| Formula | Symmetry | Functional | Bulk modulus [GPa] |
|---|---|---|---|
| ordered In0.25Ga0.75Te0.5S1.5 | P-6m2 | ML-r2SCAN+rVV10 | 31.3 |
| Pd5Ca2 | C2/c | ML-r2SCAN | 101 |
| Zr2TiAuN | P4/mmm | ML-PBEsol | 181 |
| SrSi9Sn7Ge35 | Cmme | ML-r2SCAN | 66 |
| KPt4Bi12 | Im-3 | ML-r2SCAN+rVV10 | 74 |
| CaLaMnNiAl4 | P21/m | ML-r2SCAN | 67 |
| SrCa2Ge3Te6 | C2/m | ML-r2SCAN+rVV10 | 44.5 |
| MnRhIrSi | F-43m | ML-r2SCAN | 246 |